Machine-learning estimates, not calculations

1. monoclinic ZrO2 in P21/c, Na on Zr's site next to interstitial vanadium (V, which isn't a vacancy): ML-predicted HSE06 complex binding energy for (Na_Zr-vanadium_i)′′ from Na_Zr′′′ + vanadium_i^{•} (positive if bound) 1.3 eV
2. α-Al2O3 in R-3c, C on Al's site next to P on O's site: estimated HSE06 complex binding energy for (C_Al-P_O)′′ from C_Al′ + P_O′ (positive if bound) 2.88 eV
3. bulk 2H-S2W, diffusion of interstitial As, 1+ charge state: surrogate r2SCAN migration barrier 0.78 eV
4. rhombohedral perovskite AlLaO3, Sr replacing La paired with interstitial vanadium: ML-HSE06 (remark: shallow levels aren't counted) transition level ε(2+/+) measured down from the CBM 2.88 eV
5. diamond-cubic Ge in Fd-3m, Sn on Ge's site next to interstitial C: ML-HSE06 (remark: shallow levels aren't counted) transition level ε(+/0) measured from the VBM 0.17 eV
6. zinc-blende GeSi in F-43m, O replacing Si paired with a Ge monovacancy, an ordered alloy: ML-predicted HSE06 complex binding energy for p-type limit, EF = Ev (positive if bound) 2.11 eV
7. rock-salt MgO, diffusion of interstitial Mn, neutral charge state: surrogate HSE06 migration barrier 0.25 eV
8. HfO2 in Pca21, Ta replacing Hf paired with W replacing Hf: ML-predicted HSE06 complex binding energy for neutral pair from neutral constituents (positive if bound) 0.24 eV